Estimates for ideal, clean interfaces

1. P-43m Cu3VSe4(100) on P21/c Ca3WO6(001): ML-r2SCAN+rVV10 work of interfacial separation 1.04 J m⁻²
2. R-3m RbNdSe2 (10-14) grown on F-43m HfPdSn (110): ML-r2SCAN+rVV10 work of interfacial separation 1.13 J m⁻²
3. R3m NiS (11-20) grown on P6/mmm ZrB2 (10-11): ML-r2SCAN+rVV10 work of interfacial separation 2.54 J m⁻²
4. Fd-3m Bi2Ru2O7 (111) grown on R-3m RbNdSe2 (0001): ML-r2SCAN+rVV10 (remark: this method failed a lab check: work of separation) work of interfacial separation 0.51 J m⁻²
5. P-6m2 NbN (10-10) grown on P63/mcm Y5Ge3 (0001): ML-r2SCAN+rVV10 work of interfacial separation 2.14 J m⁻²
6. Pm-3m TlBr (110) grown on Fm-3m GeTe (100): ML-r2SCAN+rVV10 work of interfacial separation 0.31 J m⁻²
7. C2/m CuAl(11-2) on R-3m Sr3P2O8(01-15): ML-r2SCAN+rVV10 (remark: this method failed a lab check: work of separation) work of interfacial separation 1.08 J m⁻²
8. Fm-3m ThSe (100) grown on Fm-3m PbTe (100): ML-r2SCAN+rVV10 (remark: this method failed a lab check: work of separation) work of interfacial separation 0.9 J m⁻²